## trivanadium tetrasulfide (C2/m)
ML-DFT (r2SCAN) results
interconnect figure of merit ρλ: 315 ×10⁻¹⁶ Ω m²

## CaZnPF (P4/nmm)
ML-DFT (r2SCAN) results
vibrational Helmholtz free energy at 100 K: 37 meV per atom

## RbNa6(BO3)2F (Pnma)
ML-DFT (r2SCAN) results
vibrational Helmholtz free energy at 200 K: 55 meV per atom

## Zr6Bi2Te (Amm2)
ML-DFT (r2SCAN) results
average elastic wave velocity vm: 2.4 km/s

## HfMn5Sc (P4/mmm)
ML-DFT (r2SCAN) results
ρλ along the worst axis: 24 ×10⁻¹⁶ Ω m²

## ZnCo7 (Fm-3m)
ML-DFT (r2SCAN) results
Im(ε) at 633 nm: 18

## EuPbBr4 (P4/mmm)
ML-r2SCAN with spin–orbit coupling results
k-linear spin-splitting coefficient of the valence band: 0.000 eV Å

## PaHfAl (Cmcm)
ML-DFT (r2SCAN) results
E_coh: 5.7 eV atom⁻¹